This document contains no calculations or measurements, only machine-learned estimates of what each named method would give. Some random noise has been added.

For the trapping energy (energy released when the neutral cluster binds one more neutral interstitial) for the Mn interstitial added to a single Te4V defect in diamond cubic Si (Fd-3m), the surrogate HSE06 value is 0.2 eV.
We report the surrogate HSE06 Eb (> 0 is attractive) for neutral defects for the Zn_i–Al_i pair in diamond-cubic Ge as 0.9 eV.
The surrogate HSE06 total binding energy (energy released on assembling the neutral cluster from isolated neutral defects) for the SGaV cluster in diamond cubic Si is 4.3 eV.
We consider the vacancy-centred Te4V cluster in diamond cubic Si (Fd-3m) after capturing a single Hf interstitial (remark: all defects neutral), for which the surrogate HSE06 interstitial-to-cluster binding energy is 0.2 eV.
This section concerns La incorporated on the Ge sublattice adjacent to Y incorporated on the Si sublattice in zinc blende Si0.5Ge0.5 (ordered alloy phase), whose complex binding energy (isolated defects minus complex) for neutral pair from neutral constituents in surrogate HSE06 is 2.80 eV.
For a dopant-vacancy complex of composition Be3CV in α-germanium, the vacancy-dopant cluster binding energy (amount by which the neutral cluster lies below all its isolated neutral parts) at the surrogate HSE06 level of theory is about 1.75 eV.
Applied to the ($\mathrm{As_{Ge}}$–$\mathrm{Hf_{Ge}}$) defect complex in zinc-blende SiGe (atomically ordered alloy), surrogate HSE06 gives the binding energy (positive if they attract) (between neutral defects) as 0.61 eV.
